Machine-learning estimates, not calculations

| compound | theory | remark | work of separation [J/m²] |
|---|---|---|---|
| Fm-3m PtIn2(110) on I-42d CuInSe2(110) | ML-estimated r²SCAN+rVV10 | this method failed a lab check: work of separation | 0.96 |